## LaTb<sub>4</sub>S<sub>6</sub> (space group No. 63)
ML-r2SCAN+rVV10, from the Fermi surface results
mean plasma frequency: 3.2 eV

## HgAl<sub>2</sub>SiAs<sub>4</sub> (space group No. 121), (1 0 2) surface
ML-r2SCAN results
ionization potential: 5.4 eV